Estimates for ideal, clean interfaces

Within ML-predicted r2SCAN+rVV10, P-3m1 Sc2C(0001) on Cmcm ScSi(010) is found to have a work of separation of 1.9 J/m².

I-42m Cu2CdSiTe4(001) covered by Fd-3m PrPt2(100) was studied in ML-predicted r2SCAN+rVV10 (remark: this method failed a lab check: work of separation), where its work of separation equals 1.71 J/m².

Pm-3m potassium auride oxide (110) covered by P-3m1 Zr5Te6(11-20) was studied in ML-predicted r2SCAN+rVV10 (remark: this method failed a lab check: work of separation), where its work of separation equals 0.92 J/m².

Within ML-predicted r2SCAN+rVV10, Fd-3m ScNi2(111) on R-3m Sb2Te2Se(0001) (remark: this method failed a lab check: work of separation) is found to have a work of separation of 2.13 J/m².

Fm-3m holmium nitride (100) covered by Fm-3m copper(110) was studied in ML-predicted r2SCAN+rVV10 (remark: this method failed a lab check: work of separation), where its work of separation equals 1.77 J/m².

Within ML-predicted r2SCAN+rVV10, P-6m2 zirconium monotelluride (11-20) covered by Cmcm Pd3Te2(110) is found to have a work of separation of 1.99 J/m².

Within ML-predicted r2SCAN+rVV10, I4/mcm Zr2Ni(211) on F-43m BP(100) (remark: this method failed a lab check: work of separation) is found to have a work of separation of 4.27 J/m².

Within ML-predicted r2SCAN+rVV10, P63mc cadmium sulfide (0001)A covered by P63/mmc vanadium aluminum carbide (0001) (remark: this method failed a lab check: work of separation) is found to have a work of separation of 2.95 J/m².

Im-3m lithium(110) covered by R-3c Zr3O(10-11) was studied in ML-predicted r2SCAN+rVV10, where its work of separation equals 1.79 J/m².

I4/mmm bismuth oxytelluride (103) covered by Imm2 Cu2SnTe3(010) was studied in ML-predicted r2SCAN+rVV10 (remark: this method failed a lab check: work of separation), where its work of separation equals 0.43 J/m².

P63/m Nb3S4(10-10) covered by P63/m Nb3Se4(10-10) was studied in ML-predicted r2SCAN+rVV10, where its work of separation equals 2.17 J/m².

Pnma HfSi(110) on R-3m RbLaSe2(10-14) was studied in ML-predicted r2SCAN+rVV10 (remark: this method failed a lab check: work of separation), where its work of separation equals 0.88 J/m².

Within ML-predicted r2SCAN+rVV10, I4/mmm molybdenum disilicide (110) covered by I4/mcm Cr5B3(001) is found to have a work of separation of 5.3 J/m².

Within ML-predicted r2SCAN+rVV10, Pm-3m TbHg(100) covered by Fm-3m Co2FeAl(111) is found to have a work of separation of 3.76 J/m².

Within ML-predicted r2SCAN+rVV10, P63mc gallium nitride (11-20) covered by P4/mmm FeNi(101) (remark: this method failed a lab check: work of separation) is found to have a work of separation of 2.41 J/m².

Within ML-predicted r2SCAN+rVV10, Pm-3m tetrairon nitride (111) covered by P6/mmm yttrium diboride (10-11) is found to have a work of separation of 3.96 J/m².

P213 RhSi(100) on P-31m CdAs2O6(10-10) was studied in ML-predicted r2SCAN+rVV10 (remark: this method failed a lab check: work of separation), where its work of separation equals 2.78 J/m².

Within ML-predicted r2SCAN+rVV10, P6/mmm YGa2(10-11) covered by Cmce cobalt digermanide (201) is found to have a work of separation of 2.15 J/m².

Within ML-predicted r2SCAN+rVV10, Ibam V6Si5(110) covered by I4/mcm ditantalum boride (101) is found to have a work of separation of 4.78 J/m².

Within ML-predicted r2SCAN+rVV10, P4/mmm potassium tetrachloroplatinate (100) covered by Pnma IrGe(001) (remark: this method failed a lab check: work of separation) is found to have a work of separation of 0.35 J/m².

Pm-3m HoMg(100) on P4/nmm SnO(001) was studied in ML-predicted r2SCAN+rVV10 (remark: this method failed a lab check: work of separation), where its work of separation equals 1.56 J/m².

Pm-3m rubidium calcium fluoride (100) covered by F-43m indium antimonide (110) was studied in ML-predicted r2SCAN+rVV10, where its work of separation equals 0.3 J/m².

Within ML-predicted r2SCAN+rVV10, Fm-3m platinum(100) covered by I4/mmm titanium trialuminide (112) is found to have a work of separation of 5.33 J/m².

Im-3m Ra(100) on C2/m AlNbO4(001) was studied in ML-predicted r2SCAN+rVV10 (remark: this method failed a lab check: work of separation), where its work of separation equals 0.64 J/m².